Learned estimates of DFT results (not simulated directly).

AgMg$_{2}$InSe$_{4}$ [I$\bar{4}$2m, #121], V$_{Ag}$ by ML-r²SCAN with HSE06 band edges (remark: further charges may be stable) -> transition level above valence band (0/-1) 0.38 eV
crystalline CdC/a-HfO$_{2}$ interface by ML-DFT-r2SCAN (remark: a learned potential made the glass) -> unrelaxed work of separation 1.18 J/m²
Y$_{2}$Bi$_{2}$O$_{7}$ [Fd$\bar{3}$m, #227], neutral V$_{O}$, μ_O at the O-rich limit by ML-DFT-r2SCAN -> formation energy 0.46 eV
GaSbO4 [Cmmm] by ML-HSE06 with spin-orbit coupling where it matters, over all directions -> electron effective mass 0.250 m_e
GaAs$_{3}$ [R$\bar{3}$m, #166], As–Ga antisite pair, charge: 0 by ML-DFT-r2SCAN -> energy to exchange two nearby atoms 0.70 eV
Ru$_{2}$B$_{3}$ contact on BAs(110) by ML-DFT-r2SCAN -> interface energy 1.67 J/m²
Na$_{3}$Bi$_{6}$S$_{10}$O$_{5}$ [Cmcm, #63] by ML-DFT-r2SCAN -> formation energy -0.86 eV/atom
SiGe (31.25% Ge)/SiGe (18.75% Ge) heterojunction, pseudomorphic on Ge(110) by ML-HSE06 + spin-orbit coupling (remark: this method failed a lab check) -> hole barrier from the first layer into the second 0.07 eV
ZrSc$_{4}$S$_{5}$ [Immm, #71] by ML-DFT-r2SCAN -> formation energy -2.04 eV/atom
SrHfF6 [P1], Fe on Hf's site by ML-DD-RSH-CAM (remark: further charges may be stable) -> transition level above valence band (+1/0) 3.04 eV
SiO$_{2}$(001) (I$\bar{4}$2d)/pyrochlore La$_{2}$Zr$_{2}$O$_{7}$(110) interface by ML-r²SCAN+rVV10 with HSE06 band edges -> valence offset (film less substrate) -1.78 eV
AgMg(110)/YF$_{3}$(001) interface by ML-r²SCAN+rVV10 with HSE06 band edges -> electron barrier 3.01 eV